Surrogate-model predictions for known or invented materials (not calculations)

monoclinic Na2Ta2TiCu3O11 [C2/m] / ML-r2SCAN+U / estimated bandgap energy 1.85 eV
a-P14C75N11 (2.196 g/cm3) / ML-r2SCAN+rVV10 (remark: a learned potential made the glass) / E_form 0.36 eV per atom
Ba0.5Ca0.5Zr0.75Hf0.25O3–K0.5Na0.5SbO3 heterointerface on KTaO3(001) / an ML model of a dielectric-dependent hybrid + spin-orbit coupling (remark: this method failed a lab check) / conduction band offset ΔEc (positive if lower in Ba0.5Ca0.5Zr0.75Hf0.25O3) -3.73 eV
trigonal CrGaSi2Sn2O9 [P-31m] / ML-DFT-r2SCAN (remark: without LO-TO splitting) / highest-frequency Γ mode without LO–TO splitting 1033 cm-1
rhombohedral Ba2SrV2O8 [R-3m] / ML-DFT-r2SCAN (remark: without LO-TO splitting) / highest-frequency Γ mode without LO–TO splitting 889 cm-1
orthorhombic Tl2TiS4 [Pbca] / ML-DFT-r2SCAN / optical dielectric constant calculated with r2SCAN 8.3
Li5TcO6 [C2/m] / ML-DFT-HSE06 / high-frequency dielectric constant ε∞ 4.68
4H-SiC covered by Be2Ta2O7 / ML-r2SCAN with hybrid band edges (remark: a learned potential made the glass; this method failed a lab check) / conduction band offset ΔEc (positive if lower in 4H-SiC) 0.54 eV
trigonal MgPdCu [P3] / ML-DFT-r2SCAN / ρ(300 K) 8.0 micro-ohm cm
Ir(001) on Si-terminated RuSi(111) / ML-r2SCAN+rVV10 (remark: this method failed a lab check) / work of separation W_sep 4.55 J/m²
Y4Hf3O12 [P-1], As on O's site / ML-DFT-HSE06 (remark: further charges may be stable) / transition level ε(0/-) measured from the VBM 3.24 eV
BaO(100) [Fm-3m]/MgF2(100) [P4_2/mnm] interface / ML-r2SCAN+rVV10 with HSE06 band edges / valence band offset ΔEv (positive if lower in MgF2) 6.62 eV
Ni3Sn4/BeTe(001) Schottky contact / ML-DFT-r2SCAN / γ_int 0.87 J/m²
monoclinic WOs7 [Cm], pair of Os_W and W_Os antisite defects, charge: 0 / ML-DFT-r2SCAN / energy cost of swapping two nearby atoms -0.02 eV
hexagonal CuMoO3 [P-6m2] / ML-DFT-r2SCAN / modulus of rigidity 42.4 GPa
cubic Pb2LaAl3O8 [Pn-3m] / ML-DFT-r2SCAN (remark: without LO-TO splitting) / highest-frequency Γ mode without LO–TO splitting 964 cm-1
orthorhombic CdPo2 [Pnnm] / ML-r2SCAN+rVV10 / formation energy from the elements -0.12 eV per atom
YMg(111) [Pm-3m]/CuInO2(11-20) [R-3m] / ML-r2SCAN+rVV10 (remark: this method failed a lab check) / work of separation W_sep 3.70 J/m²
monoclinic La6S5 [C2/m] / ML-r2SCAN+rVV10 / bulk modulus B 74 GPa
monoclinic Sm2OS2 (1 0 -2) [P2_1/c] / ML-RPBE / adsorption energy of atomic hydrogen at the GGA-RPBE level 0.99 eV
SrCl2(110) [Fm-3m]/Th3P4(110) [I-43d] interface / ML-r2SCAN+rVV10 with HSE06 band edges / valence band offset ΔEv (positive if lower in Th3P4) -3.87 eV
amorphous Ta73Mg27 oxide / ML-r2SCAN+rVV10 (remark: a learned potential made the glass) / E_form -3.04 eV per atom
GaSb(110) [F-43m]/YNiBi(110) [F-43m] / ML-r2SCAN+rVV10 (remark: this method failed a lab check) / work of separation W_sep 1.73 J/m²
orthorhombic BaTi3Sb4 [Fmmm] / ML-r2SCAN+rVV10 / plasma energy 2.17 eV